Estimates, from a fitted model

Columns: ML-estimated band-gap energy [electronvolts]; ML-estimated room-temperature thermal conductivity [W/(m K)]; ML-estimated Young modulus [gigapascals]; ML-estimated highest optical phonon frequency [cm^-1]
Sn0.82Co0.18O2 (tin cobalt oxide) = 3.1 14.3 236 793
CuH6Zr4N8 = 2.0 4.37 148 2488
Ca2BiSbO6 = 3.0 1.68 159 692
Sr2Zn0.5TeCo0.5O6 = 3.2 1.84 130 755
Cs6Bi21S34Cl = 1.1 0.487 41.3 317
CsMn0.06Pb1.94Br5 (cesium manganese lead bromide) (space group #140) = 3.5 0.311 18.0 159
Sn0.48Ge0.52S = 1.4 1.07 48.7 315
Ba4Mg3H14 = 3.5 3.83 68 1284
Al0.3B5.7As (space group #166) = 3.2 42.3 367 1021
Cs2VKS4 (cesium vanadium potassium sulfide) = 2.3 0.80 18.4 492
Cs0.05K1.95ZnC2O6 = 5.6 1.75 59 1403
H2Ge6S13 = 3.2 2.02 29.2 1298
CuBi(PTe3)2 = 0.60 1.13 33.6 386
VAgNb0.2I1.8O8 = 2.2 0.91 60 959
LaBSe3 = 2.1 1.27 53 736
ScAgSe0.5S1.5 = 1.7 0.98 72 337